Machine-learning estimates, not calculations

4H-silicon carbide (space group P6_3mc), Se-As pair (Se(C)–As(Si))
functional: ML-estimated HSE06 hybrid DFT
binding energy (positive if they attract) (between neutral defects): 0.8 eV

MgO (space group Fm-3m), Ni on Mg's site next to interstitial Cu
functional: ML-estimated HSE06 hybrid DFT
binding energy (positive if they attract) (Ni_Mg(0) + Cu_i(+1) → Ni_Mg–Cu_i(+1)): 0.47 eV

gallium antimonide (GaSb), vanadium in an interstitial position next to a Mn substitutional on Ga
functional: ML-estimated HSE06 hybrid DFT
binding energy (positive if they attract) (between neutral defects): 1.1 eV

cubic scandium oxide, C-Li pair (C(i)–Li(Sc))
functional: ML-predicted HSE06 hybrid DFT
remark: shallow levels aren't counted
transition level above valence band (-1/-2): 4 eV